Estimated by a model fitted to DFT

Within ML-estimated r2SCAN+rVV10, Ba(110) on B-ended Mo2B(001) (CuAl2 structure) (remark: this method has passed no lab check, and failed one on pairs that react) is found to have a separation work of 2.2 J/m^2.